Estimates, from a fitted model

# ML-estimated band gap [eV]; ML-estimated hardness [GPa]; ML-estimated volume per atom [Å³]
Cs4Pd(PbI4)3: 1.47, 0.54, 45
Ti2Se2PtO4: 0.81, 4.33, 15.0
Y1.9Sr0.1Pt2O7: 1.97, 12.4, 12.0
Mn2Os1.4Ru0.6O7: 0.78, 9.4, 11.0
Cs2KYI6 (space group P21/c): 3.79, 0.58, 48
Cs0.98Fe0.02CuSe2: 1.10, 0.97, 31
AgHgAs0.9Sb0.1S3: 1.95, 1.13, 22
HgIn0.4Ga1.6Te4: 1.22, 1.68, 32